Values estimated by a neural network for known or invented materials

ML-r²SCAN+rVV10 shifted to the HSE06 gap run on Y₄N₂Te₂S in C2/m, No. 12 finished: real part of the refractive index for E ∥ c at 589 nm = 2.9